AgCuTeO<sub>6</sub>(110) surface in No. 102; ML-r2SCAN; isotropic surface stress f (tensile positive) 1.31 N/m
Sn<sub>2</sub>La in No. 65; ML-r2SCAN; max. phononic bandgap width 1 cm⁻¹
Al<sub>4</sub>Ga<sub>2</sub>Ca in No. 65; ML-r2SCAN; root-mean-square Fermi velocity 9.2 ×10⁵ m/s
W<sub>3</sub>Mg<sub>2</sub>Sc in No. 37; ML-r2SCAN; universal anisotropy factor A<sub>U</sub> 0.67
SmAl5Ru3Rh3 in C2/m; ML-r2SCAN; total DOS at the Fermi energy 0.448 per eV per atom
Be2ScTaN4 in P2/m; ML-r²SCAN shifted to the HSE06 gap; long-wavelength birefringence 0.238
KLiGa2Br8 in P-3; ML-r²SCAN+U+rVV10 shifted to the HSE06 gap; refractive index for 589 nm light polarised normal to the c axis 1.86
HfY<sub>5</sub>InN<sub>6</sub>F<sub>2</sub> in No. 160; ML-r²SCAN+rVV10; net magnetic moment μ 0.000 μB per atom